Mo3HfN2 (space group Amm2, orthorhombic), Va_N^×, N-rich by ML-DFT (r2SCAN) → ΔEf 2.2 eV
Cs2ZnSe (space group Fm-3m), neutral Se vacancy, Se-rich by ML-r2SCAN+rVV10 → ΔEf 4.3 eV
ScSn2Sr2 (space group Immm, orthorhombic), Va_Sr^×, Sr-rich by ML-DFT (r2SCAN) → ΔEf 2.1 eV
Y10IrCr3 (space group P63/mmc), neutral Ir vacancy, Ir-rich by ML-DFT (r2SCAN) → ΔEf 2.9 eV
Hf4CuZn (space group Cmcm, orthorhombic), Va_Hf^×, Hf-rich by ML-DFT (r2SCAN) → ΔEf 2.5 eV
AlPtLaN (space group P4/nmm, tetragonal), Va_N^×, N-rich by ML-DFT (r2SCAN) → ΔEf 2.9 eV
C5H12N2S (space group C2/c, monoclinic), Va_C^×, C-rich by ML-DFT (r2SCAN) → ΔEf 0.3 eV
Zn15CaS16 (space group Pm, monoclinic), Va_S^×, S-rich by ML-DFT (r2SCAN) → ΔEf 3.8 eV
cadmium selenogallate (CdGa2Se4) (space group I-4, tetragonal), Va_Se^×, Se-rich by ML-r2SCAN+rVV10 → ΔEf 2.7 eV
Mo4AlSe8 (space group P2_1, monoclinic), Va_Se^×, Se-rich by ML-r2SCAN+rVV10 → ΔEf 3.2 eV
AlCuZr (space group Imma, orthorhombic), Va_Cu^×, Cu-rich by ML-DFT (r2SCAN) → ΔEf 2.0 eV
BiBaO2Br (space group Cmcm, orthorhombic), Va_O^×, O-rich by ML-r2SCAN+rVV10 → ΔEf 4.0 eV
La2CdN (space group Cmcm), neutral N vacancy, N-rich by ML-DFT (r2SCAN) → ΔEf 3.5 eV
AlScSb2 (space group R3m, rhombohedral), Va_Al^×, Al-rich by ML-r2SCAN+rVV10 → ΔEf 2.2 eV
TaMnSr2O6 (space group I4/m, tetragonal), Va_O^×, O-rich by ML-DFT (r2SCAN) → ΔEf 4.6 eV
Sr2CoNbO6 (space group P21/c), neutral Sr vacancy, Sr-rich by ML-r2SCAN+U → ΔEf 9.5 eV